Estimates for ideal, clean interfaces

Within surrogate r²SCAN+rVV10, Na(111)/HfSiS(001) is found to have a work of separation W_sep of 0.6 J/m^2.